{"formula": "InMg2AgS4", "sg": "I-42m", "case": "Pd_Ag defect, defect formation energy minimized over growth conditions", "xc": "ML-r2SCAN with HSE06 band edges", "remark": "further charges may be stable", "E_form (EF at midgap) [eV]": 1.19}
{"formula": "In2SrAs2", "sg": "C2", "case": "C_As defect, defect formation energy minimized over growth conditions", "xc": "ML-r2SCAN with HSE06 band edges", "remark": "further charges may be stable", "E_form (EF at midgap) [eV]": 2.81}